Compound	Space group	Method	Fraction of incident sunlight absorbed by an opaque specimen [%]
Y₂Cu₃Si	Fmmm	ML-r2SCAN	36
Co2FeSb	Imm2	ML-r2SCAN	44
Mg₃Rh₂Ag₂	Cmmm	ML-r2SCAN	32
La₂RhGa₃	Fmmm	ML-r2SCAN	42
Ba₁₂Pt₂Ag₅	C2/m	ML-r2SCAN	45
Al₄Si₃	P-4m2	ML-r2SCAN	41
SrCa₄Fe₄Sn₂₀	P31m	ML-r2SCAN	35
Be2ZrTiTe2	Amm2	ML-r²SCAN+rVV10	56
ordered Ba₀.₅Sr₀.₅Pd	Pmc2₁	ML-r2SCAN	51
Ta2Cr6GaPd2Pt	P3m1	ML-r2SCAN	40
Ba2Pt6GaZn	P-1	ML-r2SCAN	48
Zr15Ni8Ge14Au7	C2/m	ML-r2SCAN	47